Machine-learning estimates, not calculations

Compound, Method, Remark, Result
Sc(0001) on BaO-ended BaZrO3(001) (cubic perovskite structure), surrogate r²SCAN+rVV10, this method failed a lab check: a work of adhesion's change between two substrates, work of interfacial separation per unit area 1.37 J/m^2
film of FePt(100) on Ge2Sb2Te5(0001), surrogate r²SCAN+rVV10, this method failed a lab check: work of separation, interface separation energy 1.58 J/m^2
Cmcm ScGe2(021) on Cmcm AgCuS(110), surrogate r²SCAN+rVV10, this method failed a lab check: work of separation, interface separation energy 1.42 J/m^2
film of Fe2B(101) on ZrTe(11-20), surrogate r²SCAN+rVV10, -, interface separation energy 2.41 J/m^2
film of δ-NbN(100) on hexagonal Co(10-11), surrogate r²SCAN+rVV10, -, interface separation energy 2.8 J/m^2
C2/m CoGe(001) on C2/c NdB3O6(10-1), surrogate r²SCAN+rVV10, this method failed a lab check: work of separation, interface separation energy 1.04 J/m^2
Cmcm TaB(010) on F-43m GaAs(110), surrogate r²SCAN+rVV10, this method failed a lab check: work of separation, interface separation energy 3.1 J/m^2
film of YH2(111) on Ti3SiC2(0001), surrogate r²SCAN+rVV10, -, interface separation energy 2.34 J/m^2
Cu(001)/CuAl2-type Ni2B(101), surrogate r²SCAN+rVV10, "this method has passed no lab check, and failed one on pairs that react", work of interfacial separation per unit area 3.87 J/m^2
film of NdS(100) on Nb3Ge(100), surrogate r²SCAN+rVV10, -, interface separation energy 1.84 J/m^2
Fm-3m AgBr(110) on Pmc21 AlInN2(100) [wurtzite (11-20)], surrogate r²SCAN+rVV10, -, interface separation energy 1.05 J/m^2
film of SiTe2(01-11) on Hf5Te4(110), surrogate r²SCAN+rVV10, -, interface separation energy 1.29 J/m^2
P4/mmm FePd(001) on P63/mcm Sc5Ge3(0001), surrogate r²SCAN+rVV10, -, interface separation energy 3.28 J/m^2
film of V8N(110) on UO3(100), surrogate r²SCAN+rVV10, this method failed a lab check: work of separation, interface separation energy 3.73 J/m^2
film of AuSn4(010) on ErAs(100), surrogate r²SCAN+rVV10, -, interface separation energy 1 J/m^2
film of hexagonal La(0001) on Ag2GeS3(010), surrogate r²SCAN+rVV10, this method failed a lab check: work of separation, interface separation energy 2.73 J/m^2